crystal, space group, method, conduction-band effective mass [m_0]
C₁₄H₁₂F₄Sn, "C2/c, no. 15", ML-r2SCAN+rVV10, 3